ML estimates for known or invented materials (not first-principles results)

crystal	space group	case	method	formation energy [eV]
K9Hg5InTe5	I-4	neutral V_{Te}, Te-rich regime	ML-r2SCAN+rVV10	3.3
Dy2MgCoAgS6	P-3m1	neutral S vacancy, S-rich	ML-r2SCAN meta-GGA	2.2